formula	symmetry	functional	interband ε2 (1.25 eV)
Hf4Nb12Al3Si12Pd	R-3	ML-r²SCAN	32.7
Hf4Ir5Sb	P4/mmm	ML-r²SCAN	20.7
Ho₂Ga₁₆FeCo₃	Cmmm	ML-r²SCAN	31.6
PtCuAg₂	P4mm	ML-r²SCAN	20.3
Ba₂NiAg	R3m	ML-r²SCAN+rVV10	16.8
SnYIn2Te4	P2/m	ML-r²SCAN+rVV10	6.4
BaGd₂Ag₃	P4/mmm	ML-r²SCAN	13.2
Pd₅GeSb₂	I4/mcm	ML-r²SCAN	36.2
Sr₂Rh₃Ge	R3̄m	ML-r²SCAN	31.3
LaV₂Al₂₀	Fd3̄m	ML-r²SCAN	62
Au₃Co₅	Cmmm	ML-r²SCAN	31.9
Pt4TaBi5	C2/m	ML-r²SCAN	35.3
AlZr₃N₄	Pm3̄m	ML-r²SCAN	4.66
Sr2Ir4ZnSi3	P-4m2	ML-r²SCAN	28.5
BaZrB₄	Cmmm	ML-r²SCAN	14.3
ZrZn₄AgRh₄	P4₂/mmc	ML-r²SCAN	29.3
Th₄NiC₂Bi	P6̄m2	ML-r²SCAN	22.8
DyPd₂P₂	I4/mmm	ML-r²SCAN	21.6
Ca₂UFeSn₇	Cmcm	ML-r²SCAN	35.1
TaVAl6	P4/mmm	ML-r²SCAN	16.8
Ca₅PdZn₄	P4/mmm	ML-r²SCAN	7.4
LaSb₃	P6₃/mmc	ML-r²SCAN	28.2
Zr₃CoC₄	P1̄	ML-r²SCAN	23.2
Ca3Ce2Zn4Sn4Rh4	I4/mmm	ML-r²SCAN	25.1
CaAg₂Au₄Ge	R3̄m	ML-r²SCAN	39.2
La₂Ti₆Ga	P3̄m1	ML-r²SCAN	38.6
Pt₂Al₂Si	P3̄m1	ML-r²SCAN	13.9
Sc6AsP3S2	C2/m	ML-r²SCAN	2.64
Ba₂Pt₃As₄Ge	P4̄m2	ML-r²SCAN	22.4
CaAl₅Sn₅Pt₂	Pca2₁	ML-r²SCAN	35.9
Sr2GaAl	P21/m	ML-r²SCAN	17.6
Cu₅Te₂F	P1̄	ML-r²SCAN+rVV10	9.0